Predictions of a model fitted to DFT for materials that may not exist (not calculations)

Within ML-r2SCAN, the Li₄Cu₂AlSn₂BS₁₀(310) surface (P222₁) is found to have an ionization potential (IP) of 5.15 eV.
the InClF₂(001) surface (C2/m) was studied in ML-r²SCAN+rVV10, where its ionization potential (IP) equals 8.84 eV.
the Li₆MgTe₄(01-12) surface (R-3m) was studied in ML-r²SCAN+rVV10, where its ionization potential (IP) equals 4.75 eV.
Within ML-r²SCAN+rVV10, the (100) surface plane of PF₃ (trifluorophosphine) (Cmc2₁) is found to have an ionization potential (IP) of 7.78 eV.
The (01-12) surface plane of Na₃BO₃ (trisodium borate) (R-3c) was studied in ML-r2SCAN, where its ionization potential (IP) equals 3.44 eV.
Within ML-r²SCAN+D4, the AgGa₅S₈(100) surface (F-43m) is found to have an ionization potential (IP) of 5.78 eV.
the Be₂₃Si₅N₂₂(121) surface (Pm) was studied in ML-r2SCAN, where its ionization potential (IP) equals 5.16 eV.
Within ML-r²SCAN+rVV10, the LiCe₆CuS₁₂(010) surface (Iba2) is found to have an ionization potential (IP) of 5.29 eV.